According to ML-DFT (r2SCAN), La4RhPt (P63mc) has a plasma energy of 1.86 eV.